Properties predicted by machine learning (not first-principles results)

Bi₃Hg₁₈Tl₂Mg₂Cs₉Sb₂ [R3m], at T = 300 K
functional: ML-r2SCAN+rVV10
lattice contribution to the thermal conductivity with 100 nm grains: 0.330 W/(m K)